Machine-learning estimates, not calculations

Within ML-predicted r2SCAN+rVV10, P63/mmc Co(0001) on Fm-3m NdTe(100) is found to have an ideal work of separation of 2.06 J m-2. Within ML-predicted r2SCAN+rVV10, cubic ZrN(100) on trirutile MgSb2O6(001) (remark: this method failed a lab check: work of separation) is found to have an ideal work of separation of 3.93 J m-2. Within ML-predicted r2SCAN+rVV10, hexagonal AlN(10-10) on cubic CsH(100) is found to have an ideal work of separation of 0.79 J m-2. Within ML-predicted r2SCAN+rVV10, cubic Co2MnGa(111) on fcc Cu(110) is found to have an ideal work of separation of 3.87 J m-2. tetragonal Pt2Si(112) on cubic LaSn3(110) was studied in ML-predicted r2SCAN+rVV10, where its ideal work of separation equals 2.27 J m-2. Within ML-predicted r2SCAN+rVV10, Pm-3m LuPd(100) on P4/nmm WO3(001) (remark: this method failed a lab check: work of separation) is found to have an ideal work of separation of 2.64 J m-2. the MgSiN2(100) (β-NaFeO2 type)/Mo(110) interface was studied in ML-predicted r2SCAN+rVV10 (remark: this method failed its lab check), where its ideal work of separation equals 2.54 J m-2. the B-terminated MgB2(0001) (aluminium diboride type)/Ga(010) interface was studied in ML-predicted r2SCAN+rVV10 (remark: this method has passed no lab check, and failed one on pairs that react), where its ideal work of separation equals 3.16 J m-2. L12 VRh3(110) on loellingite FeAs2(010) was studied in ML-predicted r2SCAN+rVV10 (remark: this method failed a lab check: work of separation), where its ideal work of separation equals 3.66 J m-2. Within ML-predicted r2SCAN+rVV10, cubic TmAu(110) on cubic HfPdSn(110) (remark: this method failed a lab check: work of separation) is found to have an ideal work of separation of 2.76 J m-2. Within ML-predicted r2SCAN+rVV10, hexagonal Hf(10-10) on face-centered cubic Pt(100) is found to have an ideal work of separation of 6.74 J m-2. monoclinic Nb2Se3(10-1) on orthorhombic perovskite SrNbO3(100) was studied in ML-predicted r2SCAN+rVV10, where its ideal work of separation equals 1.32 J m-2.